Approximate values: calculated results with some random noise added.

The Schottky barrier Φp that approximate r2SCAN with HSE06 band edges assigns to the largely disordered Zn3Pt/a-Al2O3 interface, interfacial oxygen 2 nm⁻² (remark: a learned potential made the glass; doubtful) is about 4.01 eV.
What does approximate r2SCAN with hybrid band edges give for the valence-band edge of 4H-SiC above that of Ge0.9Si0.1O2 of a-Ge0.9Si0.1O2 on 4H-SiC (remark: a learned potential made the glass)? 4.0 eV.
Evaluating the Schottky barrier Φp for monolayer HfSe2 on Ta(110) (remark: the sheet didn't stay whole; this method failed a lab check: a barrier's change between two contacts, against spectra) with approximate r2SCAN+rVV10 with HSE06 band edges gives 0.32 eV.
The short answer is that the approximate r2SCAN+rVV10 with HSE06 band edges Schottky barrier Φp for P63/mmc Cd(0001) on P63/m Ba4Ta2O9(0001) (remark: this method failed a lab check: a barrier's change between two metals on one substrate) is 3.1 eV.
In the approximate r2SCAN with HSE06 band edges description of the TiOs–4H-SiC(000-1) interface (remark: this method failed its lab check), the Schottky barrier Φp is about 1.71 eV.
In the case of the Be–H-terminated diamond(111) interface (remark: this method failed its lab check), the Schottky barrier Φp from approximate r2SCAN with HSE06 band edges is 0.58 eV.
